Properties predicted by machine learning for real and hypothetical materials

| Formula | Space group | Theory | Predicted energy gap [eV] |
|---|---|---|---|
| Na6Mg2(CO3)4(CrO4) | P-1 | ML-HSE | 3.12 |
| Ca5AgI12 | C2/m | ML-HSE | 0.83 |
| Sr3BO4F | I4/mcm | ML-G0W0 with spin-orbit coupling | 6.95 |
| Li4SrP2 | Pmn2_1 | ML-G0W0 with spin-orbit coupling | 2.17 |